A fitted model's guesses for materials that may not exist (not calculations):

ML-r²SCAN on a learned potential's paths run on Lu3NiC4 (space group No. 71), diffusion of interstitial carbon, path: the easiest finished: migration energy barrier = 0.84 eV
ML-HSE06 on a learned potential's paths run on CdAlSbTe (space group No. 9), tellurium vacancy hopping, path: the easiest finished: migration energy barrier = 1.41 eV
ML-r²SCAN+rVV10 on a learned potential's paths run on scandium oxide (space group No. 70), diffusion of interstitial scandium, ion charge: 3, path: the easiest finished: migration energy barrier = 2.33 eV
ML-r²SCAN on a learned potential's paths run on In3FeSn4O14 (space group No. 227), oxygen vacancy hopping, ion charge: -2, path: the easiest finished: migration energy barrier = 0.81 eV
ML-r²SCAN+rVV10 on a learned potential's paths run on zinc aluminum telluride (space group No. 82), diffusion of interstitial tellurium, path: the easiest finished: migration energy barrier = 0.35 eV
ML-r²SCAN+rVV10 on a learned potential's paths run on Ge5As2Te8 (space group No. 164), tellurium vacancy hopping, path: the easiest finished: migration energy barrier = 1.07 eV
ML-HSE06 on a learned potential's paths run on Zn2TeSe (space group P-4m2), Zn migration by the interstitial mechanism, charge: 2, path: the easiest finished: migration energy barrier = 0.43 eV
ML-r²SCAN on a learned potential's paths run on spinel ZnSc2O4, oxygen vacancy hopping, ion charge: -2, path: the easiest finished: migration energy barrier = 1.12 eV